Surrogate-model predictions

film of Co2MnSi (110) on GeSe (001) | surrogate r2SCAN+rVV10 (remark: this method failed a lab check: work of separation) | W_sep: 1.67 J/m²
film of NbP (001) on AgLaOS (001) | surrogate r2SCAN+rVV10 (remark: this method failed a lab check: work of separation) | W_sep: 2.71 J/m²
C2/m NbTe2(20-1) on P63/mmc AuSn(0001) | surrogate r2SCAN+rVV10 | W_sep: 0.89 J/m²
film of TiSi (110) on Dy2O2Te (102) | surrogate r2SCAN+rVV10 (remark: this method failed a lab check: work of separation) | W_sep: 1.31 J/m²
film of Na3Sb (0001) on La4Ti3O12 (0001) | surrogate r2SCAN+rVV10 | W_sep: 1.36 J/m²
film of monoclinic Ga2O3 (100) on TiCoSb (110) | surrogate r2SCAN+rVV10 | W_sep: 1.19 J/m²
film of NbAs (001) on LiH (100) | surrogate r2SCAN+rVV10 (remark: this method failed a lab check: work of separation) | W_sep: 1.23 J/m²
P-62m TaN(10-10) on P63/mmc InGaO3(0001) | surrogate r2SCAN+rVV10 (remark: this method failed a lab check: work of separation) | W_sep: 2.67 J/m²
film of TaTe2 (20-1) on PbO (100) | surrogate r2SCAN+rVV10 (remark: this method failed a lab check: work of separation) | W_sep: 0.33 J/m²
film of TaSi2 (0001) on Ni (111) | surrogate r2SCAN+rVV10 | W_sep: 4.71 J/m²
film of Hf5Ge3 (10-10) on PrMg (100) | surrogate r2SCAN+rVV10 | W_sep: 2.48 J/m²
film of ScNi2 (100) on InBi (001) | surrogate r2SCAN+rVV10 | W_sep: 2.31 J/m²
film of LaMg2 (110) on CuAl (11-2) | surrogate r2SCAN+rVV10 | W_sep: 2.73 J/m²
I4/mmm SnF4(001) on Pm-3m RbMnF3(100) | surrogate r2SCAN+rVV10 | W_sep: 0.38 J/m²
film of HgIn (10-14) on ThTe (110) | surrogate r2SCAN+rVV10 | W_sep: 1.39 J/m²
film of FePt (101) on AgInTe2 (001) | surrogate r2SCAN+rVV10 (remark: this method failed a lab check: work of separation) | W_sep: 1.69 J/m²
film of IrGe (001) on HfSi (210) | surrogate r2SCAN+rVV10 | W_sep: 2.73 J/m²
film of Ni3Sn4 (100) on Mo2GaC (0001) | surrogate r2SCAN+rVV10 | W_sep: 3.79 J/m²
Fddd Sc2Se3(001) on P-43m Cu3VS4(110) | surrogate r2SCAN+rVV10 | W_sep: 0.92 J/m²
film of ScSb (100) on BiOF (001) | surrogate r2SCAN+rVV10 (remark: this method failed a lab check: work of separation) | W_sep: 0.71 J/m²
C2/m TaSb2(20-1) on R-3c RhF3(01-12) | surrogate r2SCAN+rVV10 (remark: this method failed a lab check: work of separation) | W_sep: 1.55 J/m²
film of La (111) on Ta2C (01−12) | surrogate r2SCAN+rVV10 (remark: this method has passed no lab check, and failed one on pairs that react) | W_sep: 3 J/m²
film of CaTe (100) on AgScO2 (01-12) | surrogate r2SCAN+rVV10 | W_sep: 0.72 J/m²
film of Os (10-11) on KSmS2 (10-11) | surrogate r2SCAN+rVV10 (remark: this method failed a lab check: work of separation) | W_sep: 1.46 J/m²